A fitted model's guesses for possibly hypothetical materials:

C12H14O2S (P-1) / ML-r²SCAN+rVV10 / formation energy -0.15 eV atom⁻¹
MnInO(AsO4) (P1) / ML-r²SCAN+U+rVV10 / formation energy -1.77 eV atom⁻¹
Sc₁₀Ge₄As₄PtRh (P4mm, tetragonal) / ML-r2SCAN / formation energy -1.20 eV atom⁻¹
Hf₅Zr₂N₈ (Cmmm, orthorhombic) / ML-r2SCAN / formation energy -1.90 eV atom⁻¹
Rb₆CoSn (Amm2, orthorhombic) / ML-r2SCAN / formation energy 0.04 eV atom⁻¹
Th₂Ni₂C₃ (C2/m, monoclinic) / ML-r2SCAN / formation energy -0.33 eV atom⁻¹
W₈P (R3̄, rhombohedral) / ML-r2SCAN / formation energy 0.06 eV atom⁻¹
Sr₃TaPd₅ (Pm, monoclinic) / ML-r2SCAN / formation energy -0.50 eV atom⁻¹